Estimates, from a fitted model

For each compound: ML-estimated E_g [electronvolts]; ML-estimated Debye temperature [K]
potassium europium tin selenide K₂EuSnSe₄ = 1.91 169
B₁₆H₈S₂Br₂O₂ = 3.83 337
AgCu3TiTe4 = 0.94 211
Cs₂AgBi₀.₉₇As₀.₀₃Br₆ = 2.13 137
barium yttrium magnesium oxide BaY₂MgO₅ = 5.26 460
Sm₂P₄O₁₃ = 7.36 424
Co4I3BrO4 = 2.26 197
Ga₂CdSe₂S₂ = 2.90 247
BiAsSe₄ = 1.04 161
potassium sodium magnesium fluoride K₀.₆₂Na₀.₃₈MgF₃ = 10.78 526
HgGeSe₂ = 1.14 151
CdScClO₂ = 4.27 325
Gd4AlPS9 = 2.57 287
barium gallium tin sulfide BaGa₂SnS₆ = 2.88 251
zirconium silver calcium fluoride Zr₂AgCaF₁₁ = 5.67 310
ErP₂BiO₈ = 4.41 391
copper aluminum gold bromide CuAl₀.₉₂Au₀.₀₈Br₄ = 3.92 150
Sn2SeO5 (P21/c) = 3.26 315
SrIr₃.₉₄Rh₀.₀₆Sn₂Si₄ = 0.42 317
CoTl₃I₂O₈ = 2.81 184
barium strontium ruthenium oxide Ba₀.₈Sr₀.₂RuO₃ = 0.25 368
BeK₂I₂Cl₂ = 5.63 153
RbYSnSe4 = 1.86 167
KYZnSe3 = 2.54 210